# Approximate values from a learned model for real and hypothetical materials (not simulated directly)

ML-hybrid DFT (HSE06) run on KNdAl6ZnC3S6 (space group P-1) (remark: 4f levels left out) finished: estimated E_gap = 2.43 eV